* interface between crystalline IrRu and amorphous zirconia, with 7 interfacial O atoms per nm²: ML-r2SCAN meta-GGA (remark: a learned potential made the glass) unrelaxed work of separation 1.6 J/m^2
* NH4CsF2 (Pnma), F_i defect: ML-HSE06 hybrid DFT (remark: further charges may be stable) charge-state transition level (+/0) referenced to the VBM 2.3 eV
* niobium phosphide (101)/rubidium oxide (110) Schottky contact, fit 3: ML-r2SCAN+rVV10 with HSE06 band edges (remark: this method failed a lab check) n-type barrier height 0.5 eV
* Ge3O3N2 (0001) surface (P63/m): ML-r2SCAN meta-GGA γ_surf 1.2 J/m^2
* Ti4Ta5W4Al3 (100) surface (Fm-3m): ML-r2SCAN meta-GGA r²SCAN adsorption energy of HCOO -3.7 eV
* Sr3ZnTe4 (P-43m), Te_i defect, at the chemical potential limit most favorable to the defect: ML-r2SCAN+rVV10 with HSE06 band edges (remark: further charges may be stable) E_form (E_F at midgap) 0.8 eV
* melt-quenched amorphous germanium silicon oxide (Ge0.56Si0.44O2): ML-r2SCAN+rVV10 (remark: a learned potential made the glass) mass density 3.0 g/cm3
* PuAl3Sn3Te4 (100) surface (P4/mmm): ML-r2SCAN meta-GGA E_vac − E_F 4.3 eV
* La5Ni2Al3 (Cmcm), paired Al-on-Ni and Ni-on-Al antisites, charge: 0: ML-r2SCAN meta-GGA formation energy of a close antisite pair 0.8 eV
* Na2Bi2SiS6 (Cc): ML-r2SCAN meta-GGA r2SCAN high-frequency relative permittivity 6.4
* TiAu3Sc2 (P63/mmc): ML-r2SCAN meta-GGA electrical resistivity at 300 K 90 μΩ-cm
* stack with a mixed oxide of indium (75%) and tin (25%) between amorphous SiO2 and amorphous HfO2: ML-r2SCAN meta-GGA (remark: a learned potential made the glass; this method failed a lab check; the HfO2 is largely crystalline) ΔV_th -0.13 V
* calcium scandate (001) surface (Pmma): ML-r2SCAN+U VBM depth below vacuum 6.1 eV
* CdSiP2 (I-42d), (110) surface: ML-r2SCAN meta-GGA DFT-r2SCAN adsorption energy of atomic hydrogen 0.0 eV
* KPrTe2 (10-17) surface (R-3m): ML-r2SCAN+rVV10 (remark: 4f levels left out) VBM depth below vacuum 4.6 eV
* Ga3YTe6 (R3): ML-r2SCAN+rVV10 shear modulus of elasticity 12 GPa
* amorphous La72Si28 oxide: ML-r2SCAN+rVV10 (remark: a learned potential made the glass) formation energy -3.6 eV per atom
* melt-quenched amorphous indium silicon titanium oxide (Si/(In+Si+Ti) = 0.41, Ti/(In+Si+Ti) = 0.08): ML-r2SCAN+rVV10 (remark: a learned potential made the glass) mass density 4.7 g/cm3
* Ca2BiMnO6 (P21/c): ML-r2SCAN meta-GGA low-frequency dielectric constant 30
* Be15WS16 (I-43m): ML-r2SCAN meta-GGA shear modulus of elasticity 58 GPa
* hexagonal cadmium sulfide (10-10)/MgPSe3(0001) interface: ML-r2SCAN+rVV10 (remark: this method failed a lab check) work of separation 0.3 J/m^2
* calcium nitride bromide (R-3m): ML-r2SCAN meta-GGA electron effective mass m* 0.6 m0
* ordered Zr0.5Hf0.5N (001) surface (C2/m): ML-r2SCAN meta-GGA E_vac − E_F 3.2 eV
* Fm-3m Au(111) on R-3m Ca2PI(0001): ML-r2SCAN+rVV10 (remark: this method failed a lab check) work of separation 0.4 J/m^2